ML estimates for real and hypothetical materials.

the In<sub>x</sub>Ga<sub>1−x</sub>As (x = 0.25)/AlAs<sub>1−x</sub>Sb<sub>x</sub> (x = 0.6875) heterojunction on InAs<sub>0.75</sub>Sb<sub>0.25</sub>(001) was studied in ML-HSE06 + spin-orbit coupling (remark: this method failed a lab check), where its valence band offset E<sub>v</sub>(In<sub>0.25</sub>Ga<sub>0.75</sub>As) − E<sub>v</sub>(AlAs<sub>0.3125</sub>Sb<sub>0.6875</sub>) equals 0.2 eV.

the Al<sub>x</sub>Ga<sub>1−x</sub>N (x = 0.75)/In<sub>x</sub>Ga<sub>1−x</sub>N (x = 0.25) heterojunction on Al<sub>0.5</sub>Ga<sub>0.5</sub>N(10−10) was studied in ML-HSE06 + spin-orbit coupling (remark: this method failed a lab check), where its valence band offset E<sub>v</sub>(Al<sub>0.75</sub>Ga<sub>0.25</sub>N) − E<sub>v</sub>(In<sub>0.25</sub>Ga<sub>0.75</sub>N) equals -0.9 eV.

the InAs<sub>1−x</sub>Sb<sub>x</sub> (x = 0.25)/In<sub>0.625</sub>Al<sub>0.375</sub>As<sub>0.75</sub>Sb<sub>0.25</sub> heterojunction on GaSb(001) was studied in ML-HSE06 + spin-orbit coupling (remark: this method failed a lab check), where its valence band offset E<sub>v</sub>(InAs<sub>0.75</sub>Sb<sub>0.25</sub>) − E<sub>v</sub>(In<sub>0.625</sub>Al<sub>0.375</sub>As<sub>0.75</sub>Sb<sub>0.25</sub>) equals 0.2 eV.

Within ML-HSE06 + spin-orbit coupling, the In<sub>0.5625</sub>Al<sub>0.0625</sub>Ga<sub>0.375</sub>As/In<sub>0.8125</sub>Ga<sub>0.1875</sub>As<sub>0.625</sub>P<sub>0.375</sub> heterojunction on InP(110) (remark: this method failed a lab check) is found to have a valence band offset E<sub>v</sub>(In<sub>0.5625</sub>Al<sub>0.0625</sub>Ga<sub>0.375</sub>As) − E<sub>v</sub>(In<sub>0.8125</sub>Ga<sub>0.1875</sub>As<sub>0.625</sub>P<sub>0.375</sub>) of 0.1 eV.

Within ML-HSE06 + spin-orbit coupling, the In<sub>x</sub>Al<sub>1−x</sub>P (x = 0.0625)/AlAs<sub>1−x</sub>P<sub>x</sub> (x = 0.1875) heterojunction on Al<sub>0.4375</sub>Ga<sub>0.5625</sub>P(001) (remark: this method failed a lab check) is found to have a valence band offset E<sub>v</sub>(In<sub>0.0625</sub>Al<sub>0.9375</sub>P) − E<sub>v</sub>(AlAs<sub>0.8125</sub>P<sub>0.1875</sub>) of -0.5 eV.

the ZnS<sub>1−x</sub>Te<sub>x</sub> (x = 0.9375)/In<sub>0.375</sub>Al<sub>0.625</sub>As<sub>0.5</sub>Sb<sub>0.5</sub> heterojunction on GaSb(001) was studied in ML-HSE06 + spin-orbit coupling (remark: this method failed a lab check), where its valence band offset E<sub>v</sub>(ZnS<sub>0.0625</sub>Te<sub>0.9375</sub>) − E<sub>v</sub>(In<sub>0.375</sub>Al<sub>0.625</sub>As<sub>0.5</sub>Sb<sub>0.5</sub>) equals -0.2 eV.

the Al<sub>x</sub>Ga<sub>1−x</sub>As (x = 0.4375)/Zn<sub>0.3125</sub>Cd<sub>0.625</sub>Mg<sub>0.0625</sub>S heterojunction on InP(001) was studied in ML-HSE06 + spin-orbit coupling (remark: this method failed a lab check), where its valence band offset E<sub>v</sub>(Al<sub>0.4375</sub>Ga<sub>0.5625</sub>As) − E<sub>v</sub>(Zn<sub>0.3125</sub>Cd<sub>0.625</sub>Mg<sub>0.0625</sub>S) equals 1.3 eV.

Within ML-HSE06 + spin-orbit coupling, GaN/In0.125Al0.625Ga0.25N on Al0.625Ga0.375N(0001) (remark: this method failed a lab check) is found to have a valence band offset E<sub>v</sub>(GaN) − E<sub>v</sub>(In<sub>0.125</sub>Al<sub>0.625</sub>Ga<sub>0.25</sub>N) of 0.3 eV.

Within ML-HSE06 + spin-orbit coupling, the GaAs<sub>1−x</sub>Sb<sub>x</sub> (x = 0.4375)/Zn<sub>x</sub>Mg<sub>1−x</sub>Se (x = 0.375) heterojunction on InP(001) (remark: this method failed a lab check) is found to have a valence band offset E<sub>v</sub>(GaAs<sub>0.5625</sub>Sb<sub>0.4375</sub>) − E<sub>v</sub>(Zn<sub>0.375</sub>Mg<sub>0.625</sub>Se) of 1.8 eV.

Within ML-HSE06 + spin-orbit coupling, the Ge/Al<sub>0.625</sub>Ga<sub>0.375</sub>As<sub>0.4375</sub>P<sub>0.5625</sub> heterojunction on Si<sub>0.96</sub>Ge<sub>0.04</sub>(110) (remark: this method failed a lab check) is found to have a valence band offset E<sub>v</sub>(Ge) − E<sub>v</sub>(Al<sub>0.625</sub>Ga<sub>0.375</sub>As<sub>0.4375</sub>P<sub>0.5625</sub>) of 1.4 eV.

the InAs/Al<sub>x</sub>Ga<sub>1−x</sub>Sb (x = 0.6875) heterojunction on InAs(110) was studied in ML-HSE06 + spin-orbit coupling (remark: this method failed a lab check), where its valence band offset E<sub>v</sub>(InAs) − E<sub>v</sub>(Al<sub>0.6875</sub>Ga<sub>0.3125</sub>Sb) equals -0.4 eV.

the In<sub>x</sub>Al<sub>1−x</sub>P (x = 0.5625)/In<sub>0.1875</sub>Al<sub>0.3125</sub>Ga<sub>0.5</sub>As heterojunction on GaSb(110) was studied in ML-HSE06 + spin-orbit coupling (remark: this method failed a lab check), where its valence band offset E<sub>v</sub>(In<sub>0.5625</sub>Al<sub>0.4375</sub>P) − E<sub>v</sub>(In<sub>0.1875</sub>Al<sub>0.3125</sub>Ga<sub>0.5</sub>As) equals -0.4 eV.

ZnS0.5625Se0.125Te0.3125/Si0.71875Ge0.1875Sn0.09375 on Ge(110) was studied in ML-HSE06 + spin-orbit coupling (remark: this method failed a lab check), where its valence band offset E<sub>v</sub>(ZnS<sub>0.5625</sub>Se<sub>0.125</sub>Te<sub>0.3125</sub>) − E<sub>v</sub>(Si<sub>0.71875</sub>Ge<sub>0.1875</sub>Sn<sub>0.09375</sub>) equals -0.8 eV.

the Al<sub>0.5625</sub>Ga<sub>0.4375</sub>As<sub>0.9375</sub>P<sub>0.0625</sub>/Zn<sub>x</sub>Mg<sub>1−x</sub>Se (x = 0.875) heterojunction on In<sub>0.5</sub>Al<sub>0.5</sub>As<sub>0.3125</sub>P<sub>0.6875</sub>(110) was studied in ML-HSE06 + spin-orbit coupling (remark: this method failed a lab check), where its valence band offset E<sub>v</sub>(Al<sub>0.5625</sub>Ga<sub>0.4375</sub>As<sub>0.9375</sub>P<sub>0.0625</sub>) − E<sub>v</sub>(Zn<sub>0.875</sub>Mg<sub>0.125</sub>Se) equals 0.8 eV.

the GaP/In<sub>0.125</sub>Ga<sub>0.875</sub>As<sub>0.125</sub>Sb<sub>0.875</sub> heterojunction on In<sub>0.41</sub>Al<sub>0.59</sub>As(001) was studied in ML-HSE06 + spin-orbit coupling (remark: this method failed a lab check), where its valence band offset E<sub>v</sub>(GaP) − E<sub>v</sub>(In<sub>0.125</sub>Ga<sub>0.875</sub>As<sub>0.125</sub>Sb<sub>0.875</sub>) equals -0.9 eV.

the GaAs/Si<sub>0.65625</sub>Ge<sub>0.28125</sub>Sn<sub>0.0625</sub> heterojunction on Zn<sub>0.375</sub>Mg<sub>0.625</sub>S(110) was studied in ML-HSE06 + spin-orbit coupling (remark: this method failed a lab check), where its valence band offset E<sub>v</sub>(GaAs) − E<sub>v</sub>(Si<sub>0.65625</sub>Ge<sub>0.28125</sub>Sn<sub>0.0625</sub>) equals -0.2 eV.